Estimated by a model fitted to DFT

ML-predicted hybrid DFT (HSE06) gives the Hf–vacancy pair moving on the C sublattice in 4H-SiC (net charge 0) a migration barrier of 5.03 eV.

estimated hybrid DFT (HSE06) predicts that migration of the N interstitial in zinc-blende GaP (singly positive) has a migration barrier of 1.57 eV.

estimated hybrid DFT (HSE06) gives the Lu-As pair (Lu_Zr–As_O) in monoclinic ZrO2 (remark: shallow levels aren't counted) a (4+/2+) charge transition level above the VBM of 2.04 eV.

estimated DFT (r2SCAN) gives migration of the As interstitial in monoclinic HfO2 (net charge +5) a migration barrier of 2.87 eV.

surrogate hybrid DFT (HSE06) predicts that B on Ge's site next to interstitial F in diamond-cubic Ge (Fd-3m) has a binding energy Eb for (B_Ge-F_i)[2-] formed from B_Ge[1-] + F_i[1-] (> 0 is attractive) of -0.2 eV.

surrogate hybrid DFT (HSE06) gives Fe on Sn's site next to N on O's site in rutile SnO2 (P42/mnm) (remark: shallow levels aren't counted) a (0/1-) charge transition level above the VBM of 2.54 eV.

ML-predicted hybrid DFT (HSE06) gives the Ti-Se pair (Ti_Mg–Se_O) in rock-salt MgO (remark: shallow levels aren't counted) a (1+/0) charge transition level above the VBM of 4.87 eV.

ML-estimated hybrid DFT (HSE06) predicts that Li on Mo's site next to interstitial F in 2H-MoS2 (P63/mmc) has a binding energy Eb for (Li_Mo-F_i)[1-] formed from Li_Mo[0] + F_i[1-] (> 0 is attractive) of 0.97 eV.

ML-hybrid DFT (HSE06) gives migration of the Te interstitial in ordered ferroelectric HfZrO4 (doubly positive) a migration barrier of 1.52 eV.

ML-estimated hybrid DFT (HSE06) predicts that the Pd-Ga pair (Pd_Si–Ga_Si) in diamond cubic Si (Fd-3m) has a binding energy Eb for neutral pair from neutral constituents (> 0 is attractive) of 1.16 eV.

ML-predicted DFT (r2SCAN) predicts that migration of the Fe interstitial in ordered zinc-blende InGaAs2 (net charge 0) has a migration barrier of 0.29 eV.

surrogate hybrid DFT (HSE06) gives migration of the Ge interstitial in fluorite-type CaF2 (doubly positive) a migration barrier of 1.64 eV.